Formula; Space group; Functional; Shear modulus G [GPa]
trigonal CaAl4SnGe4O16; P-3; ML-r2SCAN+rVV10; 39
triclinic K2Al2ZnCuF12; P-1; ML-r2SCAN+U; 27
rhombohedral ordered Hf6.5Ti1.5Ga3Cu2Ni3; R-3m; ML-r²SCAN; 72
Th3Ti8Al3CoB6; I-42m; ML-r²SCAN; 83
trigonal SrAg2SiSe4; P3121; ML-r2SCAN+rVV10; 17
orthorhombic La4Ir3Ge; Pmm2; ML-r²SCAN; 19
tetragonal ordered K0.5Rb1.5MgO2; I4/mmm; ML-r²SCAN; 19
monoclinic MgFeNbO4F2; Pm; ML-r2SCAN+U; 73
ZrAg4; Pbam; ML-r²SCAN; 35
hexagonal Ta12W3Ge8; P63/mcm; ML-r²SCAN; 99
tetragonal Li3Ba4ZrSi4; P-42m; ML-r2SCAN+rVV10; 18
monoclinic Y6CoAs5; C2/m; ML-r²SCAN; 53
tetragonal CuGe7Te8; P-4; ML-r²SCAN; 17
orthorhombic Mn3AlAs3; Pnma; ML-r2SCAN+rVV10; 38
monoclinic Pr4Sb3Te; P2/c; ML-r²SCAN; 35
tetragonal La2GaSn8; P4/mmm; ML-r²SCAN; 17
Mg3In2Al7; R-3m; ML-r²SCAN; 19
orthorhombic AcAlZn2Sn4; Cmm2; ML-r²SCAN; 25
orthorhombic LiBe3BO5; Pca21; ML-r²SCAN; 145
orthorhombic Rb2NaInSb2; Ibam; ML-r²SCAN; 10
Sr3Si6O9N4; Pmma; ML-r²SCAN; 55
tetragonal LiBa2YH4O2; I4/mmm; ML-r²SCAN; 34
KAgSe2; Pmmm; ML-r2SCAN+rVV10; 15
Bi4GeTe6Se; P-3m1; ML-r2SCAN+rVV10; 22
hexagonal Y12Mn5C15; P-62m; ML-r²SCAN; 72
La3BiAsO; P21/m; ML-r2SCAN+rVV10; 28
tetragonal Na2Ga2CuH2O8; P4bm; ML-r2SCAN+rVV10; 28
rhombohedral GePo; R3m; ML-r2SCAN+rVV10; 25
orthorhombic LiCaFe4Si2N2; C222; ML-r²SCAN; 71
tetragonal Ca2Pd2Pt4P; I4/mmm; ML-r²SCAN; 41
monoclinic Rh3IrGe4; Pm; ML-r²SCAN; 74
cubic Ir4InBi12; Im-3; ML-r²SCAN; 39